Estimated by a model fitted to DFT

Formula; Space group; System; Functional; Remark; Result
monoclinic HfO2; P21/c; Mg on Hf's site next to interstitial Mn; ML-HSE06; shallow levels aren't counted; (+1/0) thermodynamic transition level above the valence band edge 2.63 eV
bixbyite In2O3; Ia-3; interstitial F next to interstitial O; ML-estimated HSE06; shallow levels aren't counted; acceptor ionization energy (0/-1) 1.52 eV